Estimates, from a fitted model

For each compound: ML-estimated energy gap [eV]; ML-estimated volume per atom [Å³]; ML-estimated θ_D [K]
Cs1.97Na0.03TaAgS4: 2.84, 32, 135
CsIn3S5: 2.58, 27, 198
Sb2WS5: 1.37, 23, 215
Zn0.5Mg1.5NBr: 3.59, 17.6, 349
Sc6Ba7Fe2O19: 2.77, 14.3, 458
Cs2LiYI6 (Fm-3m): 4.18, 42, 121
LuH2IO2: 4.45, 14.7, 238
Y5Sb3Se3: 0.70, 28, 257